Machine-learning estimates, not calculations

formula; theory; remark; W_sep [J m-2]
cubic Si(110)/orthorhombic Sr2PdO3(001); ML-estimated r2SCAN+rVV10; -; 1.3
Pm-3m CoAl(110) on P63/mmc LiO(11-20); ML-estimated r2SCAN+rVV10; this method failed a lab check: work of separation; 3.5
B-terminated aluminium diboride-structured MgB2(10−14) with a Hf(0001) overlayer; ML-estimated r2SCAN+rVV10; this method has passed no lab check, and failed one on pairs that react; 3.5
hexagonal Hf(0001)/Cu3Au-type VIr3(110); ML-estimated r2SCAN+rVV10; -; 5.8
tetragonal Sr2TiO4(110)/monoclinic AlWO4(20-1); ML-estimated r2SCAN+rVV10; -; 1.6
tetragonal Nb5Se4(110)/cubic ZrO2(110); ML-estimated r2SCAN+rVV10; this method failed a lab check: work of separation; 1.1
Fm-3m HfC(100) on R32 Ni3Se2(10-11); ML-estimated r2SCAN+rVV10; -; 1.5
P63/mmc Hf3Al3C5(0001) on Pnma SrIn2O4(100); ML-estimated r2SCAN+rVV10; this method failed a lab check: work of separation; 3.4
scheelite-structured BaWO4(001) with a Sc(0001) overlayer; ML-estimated r2SCAN+rVV10; this method failed a lab check: a work of adhesion's change between two substrates; 1.9
hexagonal MoSe2(0001)/orthorhombic RuP2(001); ML-estimated r2SCAN+rVV10; -; 0.8
D0a Cu3Al(001)/trigonal SnS2(0001); ML-estimated r2SCAN+rVV10; this method failed a lab check: work of separation; 1.2
cubic Fe(100)/rock-salt NbN(100); ML-estimated r2SCAN+rVV10; -; 2.9
orthorhombic perovskite-structured CaTiO3(100) with a Sb(0001) overlayer; ML-estimated r2SCAN+rVV10; this method failed a lab check: a work of adhesion's change between two substrates; 0.3
cubic TiRu(110)/A15 Nb3Te(110); ML-estimated r2SCAN+rVV10; -; 4.8
Pm-3m Pd3Sn(111) on I4/mcm Ta2Ni(211); ML-estimated r2SCAN+rVV10; -; 4
cubic Ba3SnO(100)/tetragonal MoSi2(110); ML-estimated r2SCAN+rVV10; -; 1.7